Calculated results with some random noise added

MgO (Fm-3m), vacancy of Mg next to a vacancy of O by approximate HSE06 => (-/2-) charge transition level above the VBM 4.9 eV
monoclinic zirconium dioxide (#14), (Vac_O + Vac_Zr) complex by approximate HSE06 (remark: the host may rearrange around v_O–v_Zr(+2); a lower state of v_O–v_Zr(+2) may be missing; the host may rearrange around v_Zr(0); v_Zr can rearrange into a lower defect) => pairing energy (positive if bound) for Fermi level at the host's own trapped hole's level 0.98 eV
aluminum arsenide, Fe_i diffusion, q = +1, unpaired electrons: 3 by approximate HSE06 => 3D migration barrier 1.04 eV
anatase TiO2 (I41/amd), Y on Ti's site next to Y on Ti's site by approximate HSE06 => pairing energy (positive if bound) for Y_Ti⁻ + Y_Ti⁰ → (Y_Ti–Y_Ti)⁻ 0.37 eV
HZO (#7), (Mg_Hf + Vac_O) complex, ordered alloy structure by approximate HSE06 => (-/2-) charge transition level above the VBM 4.07 eV
CuAu-I ordered InGaAs2, (Sn_In + H_i) complex, ordered alloy structure by approximate HSE06 => pairing energy (positive if bound) for Sn_In⁺ + H_i⁺ + 2 e⁻ → (Sn_In–H_i)⁰ 0.21 eV
germanium, (Si_Ge + O_i) complex by approximate HSE06 => pairing energy (positive if bound) for neutral defects 1.3 eV
m-hafnia, (N_O + Nb_Hf) complex by approximate HSE06 => (3+/0) charge transition level above the VBM 0.87 eV
BAs (F-43m), Si migration by the interstitial mechanism, zinc-blende, charge 0 by approximate r²SCAN => 3D migration barrier 1.82 eV
silicon, (B_Si + In_Si) complex by approximate HSE06 => pairing energy (positive if bound) for EF at midgap -0.28 eV
ZrSiO4 (I41/amd), vacancy of O next to a vacancy of Si by approximate HSE06 (remark: v_O–v_Si can rearrange into a lower defect) => (2-/3-) charge transition level above the VBM 5.81 eV
4H-silicon carbide, (B_Si + C_Si) complex by approximate HSE06 => pairing energy (positive if bound) for neutral defects 0.79 eV
zincblende SiGe, (Vac_Ge + Vac_Ge) complex, ordered alloy structure by approximate HSE06 (remark: v_Ge–v_Ge(0) can rearrange into a lower defect; v_Ge(0) can rearrange into a lower defect) => pairing energy (positive if bound) for Vac_Ge⁰ + Vac_Ge⁰ → (Vac_Ge–Vac_Ge)⁰ 1.56 eV
lanthana (#164), Pt_i diffusion, hexagonal, q = +2 by approximate HSE06 => migration energy in the (0 0 1) plane 1.81 eV
gallium antimonide, Ta_i diffusion, q = +1, unpaired electrons: 2 by approximate r²SCAN (remark: The search reached its limit of time before it had tried every likely hop, so a lower path is likelier than usual) => 3D migration barrier 1.21 eV
bixbyite indium(III) oxide, (Al_In + N_O) complex by approximate HSE06 (remark: the host may rearrange around Al_In–N_O(+3)) => (3+/2+) charge transition level below the CBM 1.37 eV
gallium phosphide, Al_i diffusion, q = +1 by approximate HSE06 => 3D migration barrier 1.18 eV
gallium arsenide, (Mg_Ga + Vac_Ga) complex by approximate HSE06 (remark: Mg_Ga–v_Ga can rearrange into a lower defect; v_Ga can rearrange into a lower defect) => pairing energy (positive if bound) for Mg_Ga⁻ + Vac_Ga³⁻ → (Mg_Ga–Vac_Ga)⁴⁻ -1.01 eV
α-tin monoxide, (Y_Sn + Y_Sn) complex by approximate HSE06 => pairing energy (positive if bound) for EF at the CBM 0.68 eV
zinc sulphide (#216), Sn_i diffusion, zinc-blende, q = 0 by approximate r²SCAN (remark: The lowest form's or the saddle's largest moves, in the smaller cell and then in HSE06, add up to over 0.8 Å, so HSE06's value is less sure) => 3D migration barrier 0.3 eV
monoclinic gallium(III) oxide, (N_O + S_O) complex by approximate HSE06 => (3+/+) charge transition level above the VBM 1.29 eV
germania (#136), Cl_i diffusion, rutile, q = -1 by approximate HSE06 (remark: In r2SCAN a form with the displaced host atom further from the guest, or the host further rearranged, lies up to 0.3 eV below the lowest compact form) => [0 0 1] migration barrier 0.54 eV
zinc oxide, (Ag_Zn + Vac_Zn) complex by approximate HSE06 => (-/2-) charge transition level above the VBM 1.49 eV
IGZO (#10), (N_O + Vac_Zn) complex, ordered alloy structure by approximate HSE06 (remark: the host may rearrange around N_O–v_Zn(+1); N_O–v_Zn can rearrange into a lower defect; the host may rearrange around v_Zn(+1); a lower state of v_Zn(+1) may be missing) => pairing energy (positive if bound) for N_O⁰ + Vac_Zn⁺ → (N_O–Vac_Zn)⁺ 3.31 eV